* InP/AlAs1−xSbx (x = 0.8125) heterostructure, pseudomorphic on In0.25Al0.75As(001): ML-HSE06 + spin-orbit coupling (remark: this method failed a lab check) electron barrier from the first layer into the second 0.43 eV
* In0.3125Ga0.6875As0.125Sb0.875/AlxGa1−xSb (x = 0.625) heterostructure, pseudomorphic on In0.3125Al0.6875Sb(110): ML-HSE06 + spin-orbit coupling (remark: this method failed a lab check) electron barrier from the first layer into the second 0.79 eV
* InxGa1−xSb (x = 0.25)/InAs0.0625P0.625Sb0.3125 heterostructure, pseudomorphic on In0.375Ga0.625Sb(001): ML-HSE06 + spin-orbit coupling (remark: this method failed a lab check) electron barrier from the first layer into the second -0.31 eV
* Zn0.5625Cd0.25Mg0.1875Te/InxAl1−xSb (x = 0.5625) heterostructure, pseudomorphic on InAs0.625Sb0.375(001): ML-HSE06 + spin-orbit coupling (remark: this method failed a lab check) electron barrier from the first layer into the second -0.19 eV
* In0.25Ga0.75As0.5625P0.4375/In0.5Ga0.5As0.125P0.875 on InP(001): ML-HSE06 + spin-orbit coupling (remark: this method failed a lab check) electron barrier from the first layer into the second 0.16 eV
* AlAs1−xSbx (x = 0.25)/InxAl1−xAs (x = 0.25) heterostructure, pseudomorphic on InP(001): ML-HSE06 + spin-orbit coupling (remark: this method failed a lab check) electron barrier from the first layer into the second 0.09 eV
* Si1−xGex (x = 0.5)/HgxZn1−xS (x = 0.375) heterostructure, pseudomorphic on Ge(110): ML-HSE06 + spin-orbit coupling (remark: this method failed a lab check) electron barrier from the first layer into the second -0.49 eV
* InAs1−xPx (x = 0.0625)/InP heterostructure, pseudomorphic on In0.5625Ga0.4375As(001): ML-HSE06 + spin-orbit coupling (remark: this method failed a lab check) electron barrier from the first layer into the second 0.45 eV
* AlP/Hg0.3125Zn0.6875S0.125Se0.875 heterostructure, pseudomorphic on GaAs(001): ML-HSE06 + spin-orbit coupling (remark: this method failed a lab check) electron barrier from the first layer into the second -0.37 eV
* Cd0.0625Zn0.9375S0.6875Se0.3125/Ge heterostructure, pseudomorphic on InP(001): ML-HSE06 + spin-orbit coupling (remark: this method failed a lab check) electron barrier from the first layer into the second -0.33 eV
* InAs/AlxGa1−xSb (x = 0.5625) heterostructure, pseudomorphic on InP(001): ML-HSE06 + spin-orbit coupling (remark: this method failed a lab check) electron barrier from the first layer into the second 1.07 eV
* InxGa1−xN (x = 0.375)/AlxGa1−xN (x = 0.125) heterostructure, pseudomorphic on GaN(0001): ML-HSE06 + spin-orbit coupling (remark: this method failed a lab check) electron barrier from the first layer into the second 1.10 eV
* In0.3125Ga0.6875P0.5625Sb0.4375/InP heterostructure, pseudomorphic on GaAs0.625Sb0.375(110): ML-HSE06 + spin-orbit coupling (remark: this method failed a lab check) electron barrier from the first layer into the second -0.26 eV
* AlAs1−xPx (x = 0.125)/AlAs heterostructure, pseudomorphic on InP(110): ML-HSE06 + spin-orbit coupling (remark: this method failed a lab check) electron barrier from the first layer into the second 0.09 eV
* In0.375Al0.625P/Al0.4375Ga0.5625As0.1875P0.8125 on Al0.5625Ga0.4375P(110): ML-HSE06 + spin-orbit coupling (remark: this method failed a lab check) electron barrier from the first layer into the second 0.34 eV
* In0.875Al0.125Sb/AlAs0.0625Sb0.9375 on AlSb(001): ML-HSE06 + spin-orbit coupling (remark: this method failed a lab check) electron barrier from the first layer into the second 0.51 eV
* ZnS1−xTex (x = 0.8125)/GaAs1−xSbx (x = 0.3125) heterostructure, pseudomorphic on InP(110): ML-HSE06 + spin-orbit coupling (remark: this method failed a lab check) electron barrier from the first layer into the second -0.83 eV
* HgxZn1−xTe (x = 0.6875)/InxAl1−xAs (x = 0.375) heterostructure, pseudomorphic on ZnTe(001): ML-HSE06 + spin-orbit coupling (remark: this method failed a lab check) electron barrier from the first layer into the second 0.47 eV
* GaAs0.5Sb0.5/Hg0.4375Mg0.5625Se on InP(001): ML-HSE06 + spin-orbit coupling (remark: this method failed a lab check) electron barrier from the first layer into the second -0.44 eV
* In0.4375Al0.5Ga0.0625As0.75Sb0.25/InAs heterostructure, pseudomorphic on InP(001): ML-HSE06 + spin-orbit coupling (remark: this method failed a lab check) electron barrier from the first layer into the second -0.77 eV
* InxGa1−xAs (x = 0.875)/Al0.625Ga0.375As0.375Sb0.625 heterostructure, pseudomorphic on InP(001): ML-HSE06 + spin-orbit coupling (remark: this method failed a lab check) electron barrier from the first layer into the second 1.20 eV
* In0.6875Al0.25Ga0.0625As/Hg0.3125Cd0.25Mg0.4375S0.75Se0.25 heterostructure, pseudomorphic on InP(001): ML-HSE06 + spin-orbit coupling (remark: this method failed a lab check) electron barrier from the first layer into the second -0.09 eV
* Si1−xGex (x = 0.21875)/Si0.34375Ge0.5625Sn0.09375 heterostructure, pseudomorphic on Ge(001): ML-HSE06 + spin-orbit coupling (remark: this method failed a lab check) electron barrier from the first layer into the second 0.56 eV
* GaSb/In0.9375Ga0.0625As0.1875P0.8125 heterostructure, pseudomorphic on InP(001): ML-HSE06 + spin-orbit coupling (remark: this method failed a lab check) electron barrier from the first layer into the second -0.63 eV
* Si1−xGex (x = 0.875)/In0.125Ga0.875As0.8125P0.1875 heterostructure, pseudomorphic on Si(001): ML-HSE06 + spin-orbit coupling (remark: this method failed a lab check) electron barrier from the first layer into the second 0.00 eV
* ZnxCd1−xTe (x = 0.875)/ZnTe heterostructure, pseudomorphic on Si0.40625Ge0.59375(001): ML-HSE06 + spin-orbit coupling (remark: this method failed a lab check) electron barrier from the first layer into the second 0.09 eV
* Al0.125Ga0.875As0.8125P0.1875/AlAs heterostructure, pseudomorphic on In0.1875Al0.8125As(001): ML-HSE06 + spin-orbit coupling (remark: this method failed a lab check) electron barrier from the first layer into the second 0.04 eV
* In0.125Ga0.875As0.1875Sb0.8125/MgSe0.9375Te0.0625 on GaSb(001): ML-HSE06 + spin-orbit coupling (remark: this method failed a lab check) electron barrier from the first layer into the second 0.62 eV
* Zn0.8125Mg0.1875Se0.1875Te0.8125/GaAs1−xSbx (x = 0.9375) heterostructure, pseudomorphic on In0.375Al0.625As(001): ML-HSE06 + spin-orbit coupling (remark: this method failed a lab check) electron barrier from the first layer into the second -0.32 eV
* In0.1875Ga0.8125As0.25Sb0.75/InxGa1−xAs (x = 0.5) heterostructure, pseudomorphic on InP(001): ML-HSE06 + spin-orbit coupling (remark: this method failed a lab check) electron barrier from the first layer into the second -0.52 eV
* InxGa1−xAs (x = 0.4375)/In0.1875Al0.8125As0.75Sb0.25 heterostructure, pseudomorphic on AlAs(001): ML-HSE06 + spin-orbit coupling (remark: this method failed a lab check) electron barrier from the first layer into the second 0.48 eV
* In0.3125Al0.125Ga0.5625As0.25P0.75/In0.1875Al0.8125As0.4375P0.5625 heterostructure, pseudomorphic on GaAs(001): ML-HSE06 + spin-orbit coupling (remark: this method failed a lab check) electron barrier from the first layer into the second -0.22 eV